Machine-learning estimates, not calculations

At the ML-estimated r2SCAN+rVV10 level, the face-centered cubic Ag (110)/tetragonal Sn (110) interface shows a W_sep of 1.83 J/m2. According to ML-estimated r2SCAN+rVV10, the tetragonal TaO2 (100)/cubic ZrC (100) interface has a W_sep of 1.62 J/m2. According to ML-estimated r2SCAN+rVV10, P-62m Pt2Ge(10-10) on Pnnm NiSb2(010) has a W_sep of 2.02 J/m2. At the ML-estimated r2SCAN+rVV10 level, the cubic Li3Sb (111)/cubic Mg2Sn (111) interface shows a W_sep of 1.16 J/m2. At the ML-estimated r2SCAN+rVV10 level, P63/mmc Cd(0001) on Pm-3m FeNi3(111) shows a W_sep of 2.28 J/m2. According to ML-estimated r2SCAN+rVV10, the cubic CoSi (110)/orthorhombic PtGe2 (101) interface has a W_sep of 2.31 J/m2. At the ML-estimated r2SCAN+rVV10 level, the tetragonal AgAlSe2 (101)/cubic CdS (110) interface shows a W_sep of 0.46 J/m2. At the ML-estimated r2SCAN+rVV10 level, the rhombohedral BaSiF6 (10-10)/tetragonal ZrO2 (001) interface shows a W_sep of 0.47 J/m2. According to ML-estimated r2SCAN+rVV10, P63/mmc AuSn(10-10) on Fm-3m ZrN(100) has a W_sep of 1.31 J/m2. At the ML-estimated r2SCAN+rVV10 level, the triclinic Te3SeO8 (001)/rhombohedral BaTiO3 (11-20) interface shows a W_sep of 0.5 J/m2. At the ML-estimated r2SCAN+rVV10 level, Fe (110) deposited on δ-MoN-structured MoN (0001) (remark: this method has passed no lab check, and failed one on pairs that react) shows a W_sep of 4.05 J/m2. According to ML-estimated r2SCAN+rVV10, the hexagonal MoN (11-20)/pyroxene-type BiGaO3 (010) interface (remark: this method failed a lab check: work of separation) has a W_sep of 1.47 J/m2. According to ML-estimated r2SCAN+rVV10, the hexagonal Hf (10-11)/monoclinic NbSb2 (10-1) interface has a W_sep of 2.56 J/m2. According to ML-estimated r2SCAN+rVV10, the rhombohedral MoS2 (0001)/tetragonal Sr2ZnN2 (110) interface has a W_sep of 0.49 J/m2. At the ML-estimated r2SCAN+rVV10 level, the paraelectric BaAl2O4 (0001)/cubic SrSe (100) interface shows a W_sep of 1.26 J/m2. At the ML-estimated r2SCAN+rVV10 level, the cubic InAs (110)/rhombohedral RbTbS2 (10-14) interface shows a W_sep of 0.47 J/m2. According to ML-estimated r2SCAN+rVV10, the tetragonal Ni3P (101)/orthorhombic Hf3AlN (010) interface has a W_sep of 4.67 J/m2. At the ML-estimated r2SCAN+rVV10 level, the cubic NbC (100)/cubic NaF (100) interface (remark: this method failed a lab check: work of separation) shows a W_sep of 1.03 J/m2. At the ML-estimated r2SCAN+rVV10 level, the orthorhombic Al2TiO5 (010)/cubic SrCl2 (110) interface shows a W_sep of 0.65 J/m2. According to ML-estimated r2SCAN+rVV10, the cubic CoAl (110)/monoclinic Zn3Mo2O9 (001) interface (remark: this method failed a lab check: work of separation) has a W_sep of 1.31 J/m2. According to ML-estimated r2SCAN+rVV10, the tetragonal BaNb7O9 (001)/ZrSi2-type HfGe2 (010) interface has a W_sep of 1.6 J/m2. At the ML-estimated r2SCAN+rVV10 level, the cubic TaN (100)/fluorite ThO2 (110) interface (remark: this method failed a lab check: work of separation) shows a W_sep of 1.4 J/m2. At the ML-estimated r2SCAN+rVV10 level, the C49 ZrSi2 (001)/cubic CsF (100) interface (remark: this method failed a lab check: work of separation) shows a W_sep of 0.63 J/m2. According to ML-estimated r2SCAN+rVV10, the tetragonal Nb5Se4 (110)/tetragonal TiSb2 (110) interface has a W_sep of 1.06 J/m2.